# Output of a DFT surrogate (not simulated directly)

We ran ML-r²SCAN with hybrid band edges on amorphous Y0.8Ba0.2O0.85N0.37 on a GaN substrate (remark: a learned potential made the glass; this method failed a lab check) and found that its conduction band discontinuity ΔE_c (positive if higher in Y0.8Ba0.2O0.85N0.37) is 0.62 eV.
When amorphous Al0.7Zr0.3O1.2N0.3 on a MoTe2 monolayer substrate is calculated with ML-r²SCAN with hybrid band edges (remark: a learned potential made the glass; this method failed a lab check), the conduction band discontinuity ΔE_c (positive if higher in Al0.7Zr0.3O1.2N0.3) is 1.35 eV.
We ran ML-r²SCAN with hybrid band edges on amorphous Hf0.6Sn0.4Te2 on GaN (remark: a learned potential made the glass; this method failed a lab check) and found that its conduction band discontinuity ΔE_c (positive if higher in Hf0.6Sn0.4Te2) is 0.85 eV.
We ran ML-r²SCAN with hybrid band edges on amorphous Al0.6Si0.4O0.38N0.88 on GaAs (remark: a learned potential made the glass; this method failed a lab check) and found that its conduction band discontinuity ΔE_c (positive if higher in Al0.6Si0.4O0.38N0.88) is 1.92 eV.
When amorphous Si0.9In0.1O1.95 on a 4H-SiC substrate is calculated with ML-r²SCAN with hybrid band edges (remark: a learned potential made the glass; this method failed a lab check), the conduction band discontinuity ΔE_c (positive if higher in Si0.9In0.1O1.95) is 1.57 eV.
We ran ML-r²SCAN with hybrid band edges on amorphous Zr0.9Mg0.1O1.9 on a GaN substrate (remark: a learned potential made the glass; this method failed a lab check) and found that its conduction band discontinuity ΔE_c (positive if higher in Zr0.9Mg0.1O1.9) is 1.38 eV.
When amorphous Ta0.8La0.2O2.3 on Ge is calculated with ML-r²SCAN with hybrid band edges (remark: a learned potential made the glass; this method failed a lab check), the conduction band discontinuity ΔE_c (positive if higher in Ta0.8La0.2O2.3) is 1.93 eV.
We ran ML-r²SCAN with hybrid band edges on amorphous ScSmO3 on a 4H-SiC substrate (remark: a learned potential made the glass; this method failed a lab check; 4f levels left out) and found that its conduction band discontinuity ΔE_c (positive if higher in ScSmO3) is 0.18 eV.
When amorphous BaxBe1−xO (x = 0.8) on a 4H-SiC substrate is calculated with ML-r²SCAN with hybrid band edges (remark: a learned potential made the glass; this method failed a lab check), the conduction band discontinuity ΔE_c (positive if higher in Ba0.8Be0.2O1) is -0.29 eV.
When amorphous Ca2Ta2O7 on an InGaAs2 substrate is calculated with ML-r²SCAN with hybrid band edges (remark: a learned potential made the glass; this method failed a lab check), the conduction band discontinuity ΔE_c (positive if higher in Ca2Ta2O7) is 2.76 eV.
When amorphous Al0.5Zr0.5O1.5N0.17 on an InAlAs2 substrate is calculated with ML-r²SCAN with hybrid band edges (remark: a learned potential made the glass; this method failed a lab check), the conduction band discontinuity ΔE_c (positive if higher in Al0.5Zr0.5O1.5N0.17) is 1.49 eV.
When amorphous B0.6Tb0.4O1.9 on a 4H-SiC substrate is calculated with ML-r²SCAN with hybrid band edges (remark: a learned potential made the glass; this method failed a lab check; 4f levels left out), the conduction band discontinuity ΔE_c (positive if higher in B0.6Tb0.4O1.9) is 1.83 eV.